README: all listed values are machine-learned estimates of what the stated method would give and should not be cited as calculations or measurements. Some random noise has been added.

Going by surrogate HSE06, the complex binding energy for neutral pair from neutral constituents (positive if bound) for Bi on O's site next to P on Si's site in HfSiO4 (I41/amd) should be about 3.09 eV.
The surrogate HSE06 binding energy E$_{b}$ (positive if bound) for neutral pair from neutral constituents for the Cl interstitial neighboring As-site Te (Cl$_{\mathrm{i}}$–Te$_{\mathrm{As}}$) in aluminium arsenide (AlAs) is about 1.38 eV.
Within the surrogate HSE06 approximation, the E_bind (energy cost of separating the pair) for neutral defects for a complex of a Si atom occupying a S lattice site and a La atom occupying a Zn lattice site in zinc-blende ZnS takes the value 2.7 eV.
For Cu at an interstitial site next to Fe at an interstitial site (Cuᵢ–Feᵢ) in cubic ZnS, the surrogate HSE06 binding energy (neutral defects, positive if bound) is 0.46 eV.
